Estimates for ideal, clean interfaces

According to surrogate r2SCAN+rVV10, Fm3̄m Pd(111) grown on P6₃/mmc Ti₃AlC₂(0001) has a separation work of 5.64 J m-2.
At the surrogate r2SCAN+rVV10 level, Pm3̄m Pd₃Sn(111) grown on P6̄m2 TaN(101̄0) shows a separation work of 1.72 J m-2.
At the surrogate r2SCAN+rVV10 level, Pm3̄m KZnF₃(100) grown on P6₃/mmc WSe₂(0001) shows a separation work of 0.38 J m-2.
At the surrogate r2SCAN+rVV10 level, Pm3̄m TbHg(110) grown on Pm3̄m TbMg(100) shows a separation work of 2.1 J m-2.
According to surrogate r2SCAN+rVV10, Pbcn W₂C(101) grown on P3̄m1 Pr₂O₂S(0001) (remark: this method failed a lab check: work of separation) has a separation work of 2.06 J m-2.
At the surrogate r2SCAN+rVV10 level, Fm3̄m Cs₂PtCl₆(111) grown on R3̄ CrGeTe₃(0001) shows a separation work of 0.23 J m-2.
According to surrogate r2SCAN+rVV10, P6₃/mcm Nb₅N₆(0001) grown on Fm3̄m PbTe(110) (remark: this method failed a lab check: work of separation) has a separation work of 1.38 J m-2.
According to surrogate r2SCAN+rVV10, Pnma IrSi(011) on Cmcm CrB(010) has a separation work of 3.91 J m-2.
At the surrogate r2SCAN+rVV10 level, Pnma Pt₂Ge₃(100) grown on P6₃/mmc Sc₂O₂S(0001) (remark: this method failed a lab check: work of separation) shows a separation work of 0.87 J m-2.
At the surrogate r2SCAN+rVV10 level, V(110)/C54-type TiSi₂(001) (remark: this method has passed no lab check, and failed one on pairs that react) shows an ideal work of separation (W_sep) of 4.94 J m-2.
At the surrogate r2SCAN+rVV10 level, Fm3̄m Fe₃Al(100) grown on Fd3̄m MgCu₂(110) shows a separation work of 3.26 J m-2.
According to surrogate r2SCAN+rVV10, Im-3m Cr(100) on Fd-3m Si(111) (remark: this method failed a lab check: work of separation) has a separation work of 3.06 J m-2.
At the surrogate r2SCAN+rVV10 level, Pm3̄m YAg(111) grown on Cmcm TaB(111) shows a separation work of 2.98 J m-2.
At the surrogate r2SCAN+rVV10 level, P2₁3 PdGa(100) grown on P6₃/mmc Mo₂GaC(0001) shows a separation work of 3.79 J m-2.
According to surrogate r2SCAN+rVV10, P6₃/mmc Pm(0001) grown on P6₂22 NbSi₂(0001) has a separation work of 3.13 J m-2.
According to surrogate r2SCAN+rVV10, P6̄m2 TaN(112̄0) grown on P6₃/mcm Hf₅Si₃(0001) has a separation work of 3.9 J m-2.
At the surrogate r2SCAN+rVV10 level, Fm3̄m Al(111) grown on Cmc2₁ Si₂N₂O(100) (remark: this method failed a lab check: work of separation) shows a separation work of 2.57 J m-2.
According to surrogate r2SCAN+rVV10, Imma BaAg2(112) on I41/amd Sn(110) has a separation work of 1.43 J m-2.
According to surrogate r2SCAN+rVV10, Cmcm NbB(010) grown on P6₃/mmc V₂AlC(0001) has a separation work of 4.76 J m-2.
According to surrogate r2SCAN+rVV10, R-3m RbTmS2(0001) on P63/mmc SrIn2P2(0001) has a separation work of 0.33 J m-2.
According to surrogate r2SCAN+rVV10, Pnma Ir3Si4(100) on Cmcm Fe3Al2Si4(001) has a separation work of 4.17 J m-2.
According to surrogate r2SCAN+rVV10, Ca(111)/rutile-type GeO₂(100) (remark: this method failed a lab check: a work of adhesion's change between two substrates) has an ideal work of separation (W_sep) of 2.45 J m-2.
According to surrogate r2SCAN+rVV10, R3̄ CrGeTe₃(0001) grown on P6₃/mmc InSe(0001) has a separation work of 0.27 J m-2.
According to surrogate r2SCAN+rVV10, P4̄m2 Si₃Ge(112) [diamond structure (110)] grown on Fm3̄m Rb₂S(110) has a separation work of 0.94 J m-2.
At the surrogate r2SCAN+rVV10 level, Im-3m Na(110) on Pm-3m NiAl(110) shows a separation work of 1.33 J m-2.
According to surrogate r2SCAN+rVV10, CuZn(110)/LaInO₃(001) (remark: this method failed a lab check: a work of adhesion's change between two substrates) has an ideal work of separation (W_sep) of 1.38 J m-2.
According to surrogate r2SCAN+rVV10, Ir(111)/VC(001) (remark: this method has passed no lab check, and failed one on pairs that react) has an ideal work of separation (W_sep) of 3.09 J m-2.
At the surrogate r2SCAN+rVV10 level, Pm-3m HoTl(100) on Pm-3m TiRe(111) shows a separation work of 3.89 J m-2.
At the surrogate r2SCAN+rVV10 level, Fm3̄m Ar(100) grown on P4₂/ncm AuBr(001) shows a separation work of 0.11 J m-2.
According to surrogate r2SCAN+rVV10, Pnma TiSi(210) grown on Fd3̄m YNi₂(100) has a separation work of 3.24 J m-2.
At the surrogate r2SCAN+rVV10 level, R3̄ Mo₃Te₄(101̄1) grown on Im3̄m Na(110) shows a separation work of 1.27 J m-2.
At the surrogate r2SCAN+rVV10 level, Pnma SnS(100) grown on R3̄m NaTmS₂(0001) shows a separation work of 0.34 J m-2.